{"compound": "magnesium nickel ruthenium arsenide MgNiRuAs₂", "space_group": "I4̄m2", "method": "ML-r²SCAN", "resistivity times mean free path [×10⁻¹⁶ Ω m²]": 16.7}
{"compound": "intermetallic Al₂InSn₂Pt", "space_group": "R3̄m", "method": "ML-r2SCAN+rVV10", "resistivity times mean free path [×10⁻¹⁶ Ω m²]": 16.4}
{"compound": "intermetallic Nb₆FeSn", "space_group": "Pm3̄", "method": "ML-r²SCAN", "resistivity times mean free path [×10⁻¹⁶ Ω m²]": 16.7}
{"compound": "Mn4CAs2Pd", "space_group": "P-421m", "method": "ML-r²SCAN", "resistivity times mean free path [×10⁻¹⁶ Ω m²]": 37.8}